# Approximate values from a learned model for materials that may not exist (not first-principles results)

Within an ML model of a learned potential, amorphous 88.2SiO<sub>2</sub>–9.2TiO<sub>2</sub>–2.6Y<sub>2</sub>O<sub>3</sub> (mol%) is found to have a ρ<sub>mass</sub> of 2.3 g/cm^3. amorphous Se59Y24Si17 oxide was studied in an ML model of a learned potential, where its ρ<sub>mass</sub> equals 3.7 g/cm^3. Within an ML model of a learned potential, amorphous 81.7SiO<sub>2</sub>–16Sc<sub>2</sub>O<sub>3</sub>–2.4Y<sub>2</sub>O<sub>3</sub> (mol%) is found to have a ρ<sub>mass</sub> of 2.6 g/cm^3. Within an ML model of a learned potential, amorphous Si60Y28La12 oxynitride with 19% N is found to have a ρ<sub>mass</sub> of 3.9 g/cm^3. amorphous Sb<sub>21</sub>Ge<sub>9</sub>Se<sub>37</sub>Te<sub>33</sub> was studied in an ML model of a learned potential, where its ρ<sub>mass</sub> equals 5.2 g/cm^3. amorphous Al48Mg29Sc23 oxide was studied in an ML model of a learned potential, where its ρ<sub>mass</sub> equals 3.2 g/cm^3. amorphous Si<sub>0.54</sub>Al<sub>0.29</sub>Y<sub>0.17</sub>O<sub>1.493</sub>N<sub>0.185</sub> was studied in an ML model of a learned potential, where its ρ<sub>mass</sub> equals 3.0 g/cm^3. amorphous Ge<sub>23</sub>Ga<sub>7</sub>Te<sub>70</sub> was studied in an ML model of a learned potential, where its ρ<sub>mass</sub> equals 5.3 g/cm^3.